| compound | space group | theory | bulk modulus [GPa] |
|---|---|---|---|
| WNi2Sr3O10 | No. 64 | ML-r2SCAN+U | 135 |